amorphous Si$_2$Y$_2$O$_7$/InGaAs$_2$ gate stack / ML-r²SCAN with hybrid band edges (remark: a learned potential made the glass; this method failed a lab check) / electron barrier 3.55 eV
amorphous Ba$_{0.2}$Mg$_{0.8}$Te/Ge gate stack / ML-r²SCAN with hybrid band edges (remark: a learned potential made the glass; this method failed a lab check) / electron barrier 2.06 eV
amorphous Zr$_{0.2}$Sn$_{0.8}$O$_2$/GaN gate stack / ML-r²SCAN with hybrid band edges (remark: a learned potential made the glass; this method failed a lab check) / electron barrier -0.73 eV
amorphous Al$_{0.6}$Sc$_{0.4}$O$_{1.5}$/SiGe$_3$ gate stack / ML-r²SCAN with hybrid band edges (remark: a learned potential made the glass; this method failed a lab check) / electron barrier 2.55 eV